At the ML-r2SCAN+rVV10 level, a dilute Ge solute in C (P63/mmc) shows a heat of solution from its element of 6.0 eV.

At the ML-DFT (r2SCAN) level, a dilute Cu solute in Ir (Fm-3m) shows a heat of solution from its element of 0.5 eV.

According to ML-DFT (r2SCAN), a dilute Co solute in Zr (P6/mmm) has a heat of solution from its element of 0.9 eV.

At the ML-DFT (r2SCAN) level, a dilute Ti solute in bcc W shows a heat of solution from its element of -0.7 eV.